Estimates from a network trained on simulations for real and hypothetical materials.

| crystal | symmetry | system | functional | formation energy [eV] |
|---|---|---|---|---|
| Ca2TaGaGe2Ir | Cmce | neutral Ca vacancy, Ca-rich | ML-r²SCAN | 2.93 |
| AuTi3 | P4/mmm | V_Au^× defect, Au-rich | ML-r²SCAN | 2.64 |
| NaSbSnSe4 | I-4 | neutral Se vacancy, Se-rich | ML-r²SCAN | 1.11 |
| Ga2CaGe2 | I4/mmm | V_Ca^× defect, Ca-rich | ML-r²SCAN | 2.08 |
| L21 SnVCo2 | - | v_Co^× defect, Co-rich | ML-r²SCAN | 0.55 |
| MgN | P-62m | neutral N vacancy, N-rich | ML-r²SCAN | 1.28 |
| Y4SiS3 | I4/mmm | neutral S vacancy, S-rich | ML-r²SCAN | 4.82 |
| Ir6Mn5Ge | P-3m1 | V_Ir^× defect, Ir-rich | ML-r²SCAN | 1.28 |